| Crystal | Functional | Interfacial energy [J/m²] |
|---|---|---|
| Ti3AlC2 on BeTe(001) | ML-DFT-r2SCAN | -0.64 |
| InGaP2(110) covered by Hf3Rh5 | ML-DFT-r2SCAN | 0.52 |
| ZrPt3 on ZnTe(001) | ML-DFT-r2SCAN | 1.12 |
| AlN(0001) covered by ZrW2 | ML-DFT-r2SCAN | 1.79 |
| Ge(100) covered by Zr3In | ML-DFT-r2SCAN | -0.52 |
| InAs(100) covered by NbPt2 | ML-DFT-r2SCAN | 1.06 |
| GaN(0001) covered by ZrSi2 | ML-DFT-r2SCAN | 0.62 |
| O-terminated diamond(100) covered by MgLa | ML-DFT-r2SCAN | -6.30 |
| diamond(111) covered by Nb4N5 | ML-DFT-r2SCAN | 3.63 |
| ZrZn2 on InGaP2(001) | ML-DFT-r2SCAN | -0.23 |
| diamond(100) covered by Y5Ge3 | ML-DFT-r2SCAN | 3.54 |
| AlAs(001) covered by MoN | ML-DFT-r2SCAN | -2.91 |
| AlGaN2(0001) covered by Zr2Si | ML-DFT-r2SCAN | -0.41 |
| AlN(10-10) covered by Nb3Te | ML-DFT-r2SCAN | 2.16 |
| GaSb(100) covered by Ta2AlC | ML-DFT-r2SCAN | 1.01 |
| c-BN(001) covered by YAg | ML-DFT-r2SCAN | 2.02 |
| CdSe(000-1) covered by MoSi2 | ML-DFT-r2SCAN | 1.83 |
| GaAs(100) covered by WIr | ML-DFT-r2SCAN | 1.40 |
| HfGa3 on ZnO(000-1) | ML-DFT-r2SCAN | -2.19 |
| GaAs(100) covered by YSi | ML-DFT-r2SCAN | -0.58 |
| CdSe(0001) covered by Hf | ML-DFT-r2SCAN | -0.60 |
| O-terminated diamond(110) covered by TiIr | ML-DFT-r2SCAN | -3.62 |
| InAs(100) covered by HfC | ML-DFT-r2SCAN | 0.83 |
| AlP(110) covered by MgY | ML-DFT-r2SCAN | -0.97 |